ML estimates for known or invented materials (not first-principles results):

We ran ML-r2SCAN on PrMg2Zr2Si2F23 [Ibam] and found that its conduction-band effective mass is 15.4 m_0.